# Output of a DFT surrogate for real and hypothetical materials (not calculations)

ML-r2SCAN+rVV10 run on Ba2SrCa3Mn3Se9 [C2, monoclinic] finished: ΔHf = -1.85 eV/atom
ML-r2SCAN+rVV10 run on bilayer Li2Pt(OH)6 (remark: this method failed a lab check) finished: W_sep = 0.720 J/m²